# Approximate values from a learned model (not calculations)

According to ML-r2SCAN, scheelite-type LiGdMo2O8 in I-4 has a clamped-ion permittivity ε∞ computed with the r2SCAN functional of 4.19.

According to ML-r²SCAN+U+rVV10 and HSE06, monoclinic AlH2P3O10·2H2O in P2/c has a clamped-ion dielectric permittivity ε(∞) of 2.32.

At the ML-HSE06 level, monoclinic Ca4Nd4Pu2Ni3O17 in C2/c shows a clamped-ion dielectric permittivity ε(∞) of 4.22.

At the ML-r2SCAN level, orthorhombic Li2MgSi2O6 in Fdd2 shows a clamped-ion permittivity ε∞ computed with the r2SCAN functional of 2.50.

According to ML-r2SCAN, monoclinic NdCuS2 in P21/c has a clamped-ion dielectric permittivity ε(∞) of 8.7.

According to ML-r2SCAN, Na6Sr4NbSbO12 in F222 has a clamped-ion permittivity ε∞ computed with the r2SCAN functional of 3.25.

According to ML-r2SCAN, monoclinic Na9Li2MnCr6S18 in P21/c has a clamped-ion permittivity ε∞ computed with the r2SCAN functional of 7.42.

According to ML-r2SCAN, triclinic Na3H5Se4O16 in P-1 has a clamped-ion dielectric permittivity ε(∞) of 2.49.

According to ML-r2SCAN, ScSe2 in Pnnm has a clamped-ion dielectric permittivity ε(∞) of 9.7.

At the ML-r²SCAN and r²SCAN+rVV10 level, orthorhombic Sr5P4 in Cmce shows a clamped-ion dielectric permittivity ε(∞) of 7.36.

At the ML-r²SCAN+U and HSE06 level, monoclinic CrSbO5 in C2/c shows a clamped-ion dielectric permittivity ε(∞) of 4.12.

At the ML-HSE06 level, trigonal Pb2NiF6 in P-3 shows a clamped-ion dielectric permittivity ε(∞) of 3.15.

At the ML-r2SCAN level, tetragonal Cd4BeS5 in I-4 shows a clamped-ion dielectric permittivity ε(∞) of 5.46.

At the ML-r²SCAN and r²SCAN+rVV10 level, monoclinic Na2YSbSe4 in P2/m shows a clamped-ion dielectric permittivity ε(∞) of 7.76.

According to ML-HSE06, orthorhombic LiAgCl2 in Cmcm has a clamped-ion dielectric permittivity ε(∞) of 3.13.

According to ML-r²SCAN+U and HSE06, monoclinic TmFe2Ni6Rh3O15 in C2/c has a clamped-ion dielectric permittivity ε(∞) of 5.68.

At the ML-r2SCAN level, tetragonal LaAlO3 in I4/mcm shows a clamped-ion permittivity ε∞ computed with the r2SCAN functional of 4.43.

According to ML-r2SCAN, Pr2Zr2O7 pyrochlore has a clamped-ion dielectric permittivity ε(∞) of 4.44.

According to ML-r2SCAN, monoclinic KY2InS4 in P2/m has a clamped-ion permittivity ε∞ computed with the r2SCAN functional of 5.94.

According to ML-r2SCAN, monoclinic Sr3P11 in Cm has a clamped-ion dielectric permittivity ε(∞) of 7.97.

According to ML-HSE06, CaYCuSe2S in Cmcm has a clamped-ion dielectric permittivity ε(∞) of 6.49.

According to ML-r2SCAN, Mg3ZnS4 in R3m has a clamped-ion permittivity ε∞ computed with the r2SCAN functional of 4.14.

At the ML-HSE06 level, monoclinic BaSr2F8 in Cm shows a clamped-ion dielectric permittivity ε(∞) of 2.59.

At the ML-HSE06 level, triclinic Mn2Ti3SnO12 in P1 shows a clamped-ion dielectric permittivity ε(∞) of 5.82.

According to ML-r2SCAN, hexagonal ZnY3ZrN5 in P63mc has a clamped-ion permittivity ε∞ computed with the r2SCAN functional of 7.71.

According to ML-HSE06, monoclinic LuHfO3Br in P21/c has a clamped-ion dielectric permittivity ε(∞) of 3.83.

At the ML-r2SCAN level, tetragonal Nb4Rh5As5 in I-4 shows a clamped-ion dielectric permittivity ε(∞) of 18.8.

According to ML-r2SCAN, monoclinic K2(OH)Cl in P21/m has a clamped-ion dielectric permittivity ε(∞) of 2.22.

According to ML-r²SCANh, tetragonal CdGaAlGeAs4 in I-4 has a clamped-ion dielectric permittivity ε(∞) of 10.8.

At the ML-HSE06, on the structure from r²SCAN level, triclinic Li3Nb4O12 in P1 shows a clamped-ion dielectric permittivity ε(∞) of 4.78.

According to ML-r2SCAN, PbTh7O16 in C2/m has a clamped-ion permittivity ε∞ computed with the r2SCAN functional of 4.75.

At the ML-HSE06 level, orthorhombic Rb2NpF8 in Pmm2 shows a clamped-ion dielectric permittivity ε(∞) of 2.25.